Approximate values: calculated results with some random noise added.

Evaluating the energy of segregation from the bulk for the Ga dopant occupying Si site 11 in the film of an a-Ti0.50(Si,Ge)0.50-on-Si0.5Ge0.5 contact (coordination 6 Ti + 1 Ge + 2 Si, sample 4) with approximate r²SCAN (VASP, relaxed) gives about -0.05 eV.
Method: approximate HSE06 with spin–orbit coupling; property: energy of segregation from the bulk; structure: substitutional C on Si site 1 (1 Ti and 4 Si neighbours) in plane 1 of the a-Ti0.50Si0.50/Si contact (wide sample 10); value: -0.3 eV.
In approximate HSE06 with spin–orbit coupling, the energy of segregation from the bulk associated with Sn_Ge on the film side of the a-Ti0.33(Si,Ge)0.67/Si0.5Ge0.5 contact (sample 4, site 4, neighbors: 2 Ti + 3 Ge + 1 Si) is -0.34 eV.
Applied to the Si/amorphous Ti0.50Si0.50 interface (sample 11) with As in place of Si at site 3 of layer 1 (neighboring atoms: 6 Ti and 2 Si), approximate HSE06 with spin–orbit coupling gives the energy of segregation from the bulk as -0.96 eV.
Turning to silicon contacted by amorphous Ti0.50Si0.50 (sample 15) with P in place of Si at site 4 of plane 3 (4 neighboring Si atoms), the approximate HSE06 with spin–orbit coupling energy of segregation from the bulk amounts to -0.3 eV.
For substitutional C on Si site 1 (1 Ti and 4 Si neighbours) in plane 1 of the a-Ti0.50Si0.50/Si contact (wide sample 10), we find the approximate HSE06 with spin–orbit coupling energy of segregation from the bulk to be -0.40 eV.
Note that the approximate r²SCAN (VASP, relaxed) energy of segregation from the bulk for sample 10 of the Si0.5Ge0.5/amorphous Ti0.50(Si,Ge)0.50 junction with Si replaced by Ga at site 1 of plane 1 (neighbour shell of 2 Ti, 2 Ge and 1 Si) is -0.83 eV.
As for sample 2 of the Si0.5Ge0.5/amorphous Ti0.50(Si,Ge)0.50 junction with Si replaced by Se at site 1 of plane 1 (neighbour shell of 3 Ti, 2 Ge and 1 Si), the energy of segregation from the bulk with approximate HSE06 with spin–orbit coupling comes out at about -2.6 eV.
Checked the approximate r²SCAN (VASP, relaxed) energy of segregation from the bulk for the Se-doped a-Ti0.50(Si,Ge)0.50/Si0.5Ge0.5 contact (sample 4, dopant on Ge site 3 in plane 1, next to 4 Ti, 2 Ge and 1 Si) and got about -3.04 eV.
Here the energy of segregation from the bulk for gallium incorporated in the film on the silicon site surrounded by 2 titanium and 4 silicon atoms (site 1) in sample 6 of silicon contacted with amorphous Ti0.50Si0.50 is given by approximate r²SCAN (Ansatz, unrelaxed, k points: 4) as about -0.65 eV.
